film of orthorhombic Ba<sub>2</sub>ZnSb<sub>2</sub> (010) on trigonal La<sub>2</sub>O<sub>3</sub> (0001) by ML-r2SCAN+rVV10 with HSE06 band edges -> valence-band offset (Ba<sub>2</sub>ZnSb<sub>2</sub> minus La<sub>2</sub>O<sub>3</sub>) 3.29 eV